Estimated by a model fitted to DFT

[ML-HSE06] monoclinic HfO2 (space group P21/c), Mn interstitial and N on the O sublattice side by side (remark: shallow levels aren't counted): +1/0 charge-state transition energy above the VBM = 3.12 eV